Formula  Symmetry  Case  Method  Formation energy of a close antisite pair [eV]
cubic AuSnSi  P2₁3  interchange of one Sn atom and one Si atom, charge: 0  ML-r2SCAN+rVV10  0.22
Ta7Si  Im-3m  Si and Ta on each other's sites, charge: 0  ML-r2SCAN meta-GGA  0.32
Mg2In2S5  R3m  Mg and In on each other's sites, charge: 0  ML-r2SCAN meta-GGA  -0.19
orthorhombic Hf₂TcIr₁₄  F222  interchange of one Ir atom and one Hf atom, charge: 0  ML-r2SCAN meta-GGA  1.32
AcCrGe3  P63/mmc  Ge and Ac on each other's sites, charge: 0  ML-r2SCAN meta-GGA  4.27
trigonal Bi₂Sn₂S₅  P3̄m1  interchange of one Sn atom and one S atom, charge: 0  ML-r2SCAN meta-GGA  2.12
monoclinic TaWSi₄  C2/m  interchange of one W atom and one Si atom, charge: 0  ML-r2SCAN meta-GGA  3.78
hexagonal NbCo₂AlC₂  P6₃/mmc  interchange of one Co atom and one Nb atom, charge: 0  ML-r2SCAN meta-GGA  3.03
Se2MnN  Pnma  N and Mn on each other's sites, charge: 0  ML-r2SCAN+rVV10  3.16
hexagonal ThAgSr  P6₃/mmc  interchange of one Ag atom and one Sr atom, charge: 0  ML-r2SCAN meta-GGA  1.50
tetragonal ordered FeAl₀.₅Ga₀.₅  P4/mmm  interchange of one Al atom and one Ga atom, charge: 0  ML-r2SCAN meta-GGA  0.02
cubic InPd₃  Pm3̄m  interchange of one Pd atom and one In atom, charge: 0  ML-r2SCAN meta-GGA  1.34
tetragonal silver gallium telluride  I4̄2d  interchange of one Ag atom and one Te atom, charge: 0  ML-r2SCAN meta-GGA  2.46
ZnSiO3  R3c  Si and Zn on each other's sites, charge: 0  ML-r2SCAN meta-GGA  2.12
tetragonal Cd₂GeSnP₄  I4̄  interchange of one Ge atom and one Sn atom, charge: 0  ML-r2SCAN+rVV10  0.04
hexagonal gallium(II) sulfide  P6₃mc  interchange of one Ga atom and one S atom, charge: 0  ML-r2SCAN+rVV10  4.61
FeAsO  P21/c  As and O on each other's sites, charge: 0  ML-r2SCAN meta-GGA  2.50
orthorhombic Zr₂Rh₃Si₄  Cmce  interchange of one Zr atom and one Rh atom, charge: 0  ML-r2SCAN meta-GGA  2.49
rhombohedral Hf₂Nb₂C₃  R3̄m  interchange of one C atom and one Nb atom, charge: 0  ML-r2SCAN meta-GGA  12.51
hexagonal Ni₃Ga₂Sn  P6̄m2  interchange of one Sn atom and one Ga atom, charge: 0  ML-r2SCAN meta-GGA  0.38
C16H12Ge2P8  P-1  C and P on each other's sites, charge: 0  ML-r2SCAN+rVV10  2.26
Sc3Rh2Ag  P4/mmm  Rh and Ag on each other's sites, charge: 0  ML-r2SCAN meta-GGA  0.34
cubic ordered Hg₀.₂₅Zn₀.₇₅Te  P4̄3m  interchange of one Hg atom and one Zn atom, charge: 0  ML-r2SCAN meta-GGA  -0.01
Co3Os  Fm-3m  Os and Co on each other's sites, charge: 0  ML-r2SCAN meta-GGA  0.08